| Formula | Method | Remark | Result |
|---|---|---|---|
| Os(0001)/K-terminated KMgF3(001) stack | ML-r2SCAN+rVV10 | this method failed a lab check | work of separation 0.33 J/m² |
| amorphous silicon aluminum calcium oxynitride (Al/(Si+Al+Ca) = 0.3, Ca/(Si+Al+Ca) = 0.05, N/(N+O) = 0.64) | ML-r2SCAN+rVV10 | a learned potential made the glass | Young's modulus 188 GPa |